Surrogate-model predictions

Task: estimate the ML-estimated r2SCAN+rVV10 result for the zinc germanium phosphide (110) (I-42d)/calcium fluoride (110) (Fm-3m) interface.
Answer: work of separation 0.74 J/m2

Task: estimate the ML-estimated r2SCAN+rVV10 result for the YCo$_{5}$ (10-10) (P6/mmm)/NbGa$_{3}$ (101) (I4/mmm) interface.
Answer: work of separation 3.98 J/m2

Q: What does ML-estimated r2SCAN+rVV10 give for the HfPdSn (110) (F-43m)/Ga$_{2}$AsP (100) (P-4m2) [zincblende (110)] interface?
A: The work of separation is 1.85 J/m2.

Task: estimate the ML-estimated r2SCAN+rVV10 result for the molybdenum diboride (10-14) (R-3m)/molybdenum monoboride (001) (I4$_{1}$/amd) interface.
Answer: work of separation 3.75 J/m2

Task: estimate the ML-estimated r2SCAN+rVV10 result for Pt3Sn(111) on Mo2B(101) (CuAl2 structure) (remark: this method has passed no lab check, and failed one on pairs that react).
Answer: work of separation 3.94 J/m2

Task: estimate the ML-estimated r2SCAN+rVV10 result for a film of yttrium (0001) on N-ended antiperovskite-structured Ti$_{3}$AlN (001) (remark: this method has passed no lab check, and failed one on pairs that react).
Answer: work of separation 2.51 J/m2

Q: What does ML-estimated r2SCAN+rVV10 give for P-3m1 Ag2F(01-11) on P-6m2 TaN(10-10)?
A: The work of separation is 1.39 J/m2.

Task: estimate the ML-estimated r2SCAN+rVV10 result for P63/mmc RhTe(10-10) on Pm-3m TiRu(110).
Answer: work of separation 2.94 J/m2

Task: estimate the ML-estimated r2SCAN+rVV10 result for the V$_{3}$B$_{2}$ (110) (P4/mbm)/magnesium (10-10) (P6$_{3}$/mmc) interface.
Answer: work of separation 2.97 J/m2

Q: What does ML-estimated r2SCAN+rVV10 give for Pmmn TaNi3(001) on P4/nmm Ba2OTe(001) (remark: this method failed a lab check: work of separation)?
A: The work of separation is 1.16 J/m2.

Q: What does ML-estimated r2SCAN+rVV10 give for the titanium aluminum carbide 312 (0001) (P6$_{3}$/mmc)/aluminum phosphide (111)A (F-43m) interface (remark: this method failed a lab check: work of separation)?
A: The work of separation is 3.15 J/m2.

Q: What does ML-estimated r2SCAN+rVV10 give for Pm-3n Mo3Si(100) on Pnnm FeP2(010) (remark: this method failed a lab check: work of separation)?
A: The work of separation is 3.61 J/m2.